formula, theory, remark, static dielectric constant
melt-quenched amorphous P-Ge-Ta-O (cation ratio P:Ge:Ta = 52:31:17), ML-DFT-r2SCAN, a learned potential made the glass, 7.19